Rough figures, taken from calculations and perturbed at random.

In the approximate HSE06 + spin-orbit coupling description of the junction between AlGaSb (25% Al) and InAsSb (12.5% Sb) on a (001) GaSb substrate, the conduction band lineup (second layer measured from the first layer) is -1.20 eV.
The approximate HSE06 + spin-orbit coupling result for the conduction band lineup (second layer measured from the first layer) of Al0.25Ga0.75As0.6875P0.3125/In0.125Ga0.875As0.6875P0.3125 on In0.375Ga0.625P(001) is -0.16 eV.
The approximate HSE06 + spin-orbit coupling prediction for the conduction band lineup (second layer measured from the first layer) of the junction between InGaAs (12.5% In) and Ge on a (110) Ge substrate (remark: this method failed a lab check: barrier for electrons) is about 0.35 eV.
For reference, the approximate HSE06 + spin-orbit coupling conduction band lineup (second layer measured from the first layer) for the junction between ZnO and Mg₀.₀₆₂₅Cd₀.₁₂₅Zn₀.₈₁₂₅O on a (101̄0) GaN substrate is about -0.2 eV.
The approximate HSE06 + spin-orbit coupling prediction for the conduction band lineup (second layer measured from the first layer) of the junction between Al₀.₅₆₂₅Ga₀.₄₃₇₅As₀.₆₈₇₅Sb₀.₃₁₂₅ and Al₀.₁₂₅Ga₀.₈₇₅As₀.₈₁₂₅Sb₀.₁₈₇₅ on a (001) GaP₀.₅Sb₀.₅ substrate is -0.7 eV.
We report the approximate HSE06 + spin-orbit coupling conduction band lineup (second layer measured from the first layer) for the junction between InGaAs (75% In) and In₀.₁₂₅Al₀.₈₇₅As₀.₅₆₂₅Sb₀.₄₃₇₅ on a (001) Al₀.₅Ga₀.₅Sb substrate as about 1.26 eV.
The table lists the approximate HSE06 + spin-orbit coupling conduction band lineup (second layer measured from the first layer) for the junction between In₀.₄₃₇₅Al₀.₅₆₂₅As₀.₃₇₅Sb₀.₆₂₅ and InAsSb (12.5% Sb) on a (001) AlSb substrate as -1.0 eV.
Based on approximate HSE06 + spin-orbit coupling, the conduction band lineup (second layer measured from the first layer) for the junction between AlAsP (18.75% P) and InGaP (37.5% In) on a (110) In₀.₆₂₅Ga₀.₃₇₅P substrate is estimated at about 0.17 eV.
The table lists the approximate HSE06 + spin-orbit coupling conduction band lineup (second layer measured from the first layer) for the junction between MgS and Ge on a (110) Ge substrate (remark: this method failed a lab check: barrier for electrons) as -0.65 eV.
At the approximate HSE06 + spin-orbit coupling level, the conduction band lineup (second layer measured from the first layer) for the junction between InAlP (25% In) and InAlP (37.5% In) on a (001) GaP₀.₇₅Sb₀.₂₅ substrate is 0.14 eV.
In the case of the junction between In₀.₂₅Al₀.₇₅As₀.₄₃₇₅Sb₀.₅₆₂₅ and AlSb on a (001) Al₀.₈₁₂₅Ga₀.₁₈₇₅Sb substrate, the conduction band lineup (second layer measured from the first layer) from approximate HSE06 + spin-orbit coupling is 0.01 eV.
In the case of the junction between AlGaN (93.75% Al) and AlGaN (81.25% Al) on a (0001) GaN substrate, the conduction band lineup (second layer measured from the first layer) from approximate HSE06 + spin-orbit coupling is -0.22 eV.
Property: conduction band lineup (second layer measured from the first layer); system: the junction between AlGaSb (6.25% Al) and In₀.₃₇₅Ga₀.₆₂₅P₀.₄₃₇₅Sb₀.₅₆₂₅ on a (001) InAs₀.₈₇₅Sb₀.₁₂₅ substrate; approximate HSE06 + spin-orbit coupling value: about -0.3 eV.
In the case of In0.375Al0.25Ga0.375P/In0.25Al0.75As0.9375P0.0625 on GaAs(001), the conduction band lineup (second layer measured from the first layer) from approximate HSE06 + spin-orbit coupling is 0.19 eV.
For the conduction band lineup (second layer measured from the first layer) of the junction between In₀.₀₆₂₅Ga₀.₉₃₇₅As₀.₄₃₇₅Sb₀.₅₆₂₅ and In₀.₈₁₂₅Ga₀.₁₈₇₅As₀.₃₁₂₅Sb₀.₆₈₇₅ on a (001) GaSb substrate (remark: a layer has next to no gap), approximate HSE06 + spin-orbit coupling yields -0.13 eV.
[approximate HSE06 + spin-orbit coupling] The conduction band lineup (second layer measured from the first layer) for the junction between InAlP (50% In) and GaAs on a (110) GaAs substrate is -0.23 eV.
For the conduction band lineup (second layer measured from the first layer) of the junction between Mg₀.₃₇₅Cd₀.₁₈₇₅Zn₀.₄₃₇₅O and ZnO on a (101̄0) ZnO substrate, approximate HSE06 + spin-orbit coupling yields about -0.12 eV.
